As2 Ca1 Ga2 (R-3m, No. 166) by ML-DFT-r2SCAN => hole mass (in the ab plane) 0.3 m_e
Ce1 O12 Rb2 W3 (R-3m, No. 166) by ML-DFT-r2SCAN => hole mass (in the ab plane) 2.7 m_e
Na2Sn2Ge2O7 (P-3m1) by ML-DFT-r2SCAN => hole mass (in the ab plane) 1.6 m_e
Ag1 F4 H3 (R-3c, No. 167) by ML-DFT-r2SCAN => hole mass (in the ab plane) 9 m_e
Br1 H1 Se1 Ti1 (R3m, No. 160) by ML-r2SCAN+rVV10 => hole mass (in the ab plane) 0.8 m_e
Ag2 Ba2 F2 Po1 S1 (P4mm, No. 99) by ML-DFT-r2SCAN => hole mass (in the ab plane) 0.5 m_e
Gd4 O9 Sr3 (R3, No. 146) by ML-DFT-r2SCAN => hole mass (in the ab plane) 5 m_e
As2 La1 O8 Rb3 (P-3m1, No. 164) by ML-DFT-r2SCAN => hole mass (in the ab plane) 9 m_e